RaCo<sub>3</sub>Zr<sub>2</sub>O<sub>8</sub>(OH)<sub>2</sub> [No. 166]; ML-r2SCAN+U; hole mass (along c): 11.1 m_e
MgP<sub>2</sub> [No. 14]; ML-r²SCAN; hole mass (along c): 0.62 m_e
Ac2LaBi3O9 [R3m]; ML-r²SCAN; hole mass (along c): 2.16 m_e
Hf<sub>3</sub>TiSe<sub>8</sub> [No. 17]; ML-r2SCAN+rVV10; hole mass (along c): 2.15 m_e
SrGa<sub>2</sub>Bi<sub>2</sub>S<sub>7</sub> [No. 155]; ML-r²SCAN; hole mass (along c): 2.03 m_e
Rb<sub>2</sub>TeSe<sub>4</sub> [No. 12]; ML-r²SCAN; hole mass (along c): 0.62 m_e
CsBa<sub>2</sub>Zn<sub>2</sub>P<sub>3</sub> [No. 47]; ML-r²SCAN; hole mass (along c): 3.1 m_e
SrMgOS [No. 63]; ML-r²SCAN; hole mass (along c): 0.71 m_e
Rb<sub>6</sub>SeS<sub>2</sub> [No. 157]; ML-r2SCAN+rVV10; hole mass (along c): 11.3 m_e
TaV3C2O13 [R-3]; ML-r2SCAN+U; hole mass (along c): 7.2 m_e
Mg<sub>2</sub>PoBi<sub>3</sub>TePO<sub>10</sub> [No. 123]; ML-r²SCAN; hole mass (along c): 3.2 m_e
Rb<sub>7</sub>BaLu<sub>2</sub>B<sub>15</sub>O<sub>30</sub> [No. 155]; ML-r²SCAN; hole mass (along c): 5.9 m_e
RbMnIO<sub>6</sub> [No. 149]; ML-r²SCAN; hole mass (along c): 49 m_e
La<sub>2</sub>YSbO<sub>7</sub> [No. 74]; ML-r²SCAN; hole mass (along c): 3.3 m_e
Cl4O4S3 [Amm2]; ML-r²SCAN; hole mass (along c): 5.9 m_e
F3 I3 In2 U1 [Amm2]; ML-r²SCAN; hole mass (along c): 2.09 m_e
Y<sub>3</sub>Bi<sub>5</sub>O<sub>12</sub> [No. 19]; ML-r2SCAN+U; hole mass (along c): 6.1 m_e
PmInWO<sub>6</sub> [No. 163]; ML-r²SCAN; hole mass (along c): 2.84 m_e
BaMg(SeO<sub>4</sub>)<sub>2</sub> [No. 148]; ML-r²SCAN; hole mass (along c): 6.4 m_e
Sr3InN3 [Pnma]; ML-r²SCAN; hole mass (along c): 3.4 m_e
MnS2 [R-3m]; ML-r2SCAN+rVV10; hole mass (along c): 1.75 m_e
RbPaI<sub>6</sub> [No. 12]; ML-r2SCAN+rVV10; hole mass (along c): 1.29 m_e
CsRbCa<sub>2</sub>As<sub>2</sub> [No. 99]; ML-r2SCAN+rVV10; hole mass (along c): 3.0 m_e
LiCdTlF<sub>6</sub> [No. 163]; ML-r²SCAN; hole mass (along c): 3.4 m_e
Sr<sub>4</sub>N<sub>2</sub>Cl<sub>5</sub> [No. 71]; ML-r2SCAN+rVV10; hole mass (along c): 5.6 m_e
Na<sub>21</sub>Al<sub>2</sub>GeSb<sub>2</sub>P<sub>7</sub> [No. 139]; ML-r2SCAN+rVV10; hole mass (along c): 3.5 m_e
PbZnNiF<sub>6</sub> [No. 1]; ML-r2SCAN+U; hole mass (along c): 5.0 m_e
SrCa<sub>7</sub>Sn<sub>6</sub>Ti<sub>2</sub>O<sub>24</sub> [No. 38]; ML-r2SCAN+U; hole mass (along c): 2.64 m_e
Ba<sub>2</sub>AlO<sub>4</sub> [No. 62]; ML-r2SCAN+rVV10; hole mass (along c): 4.5 m_e
BaCaMg<sub>2</sub>V<sub>2</sub>F<sub>12</sub> [No. 163]; ML-r2SCAN+U; hole mass (along c): 46 m_e
Mg<sub>2</sub>MnTeO<sub>6</sub> [No. 146]; ML-r2SCAN+U; hole mass (along c): 9.7 m_e
Cs(H<sub>2</sub>Se)(SeH) [No. 36]; ML-r2SCAN+rVV10; hole mass (along c): 3.2 m_e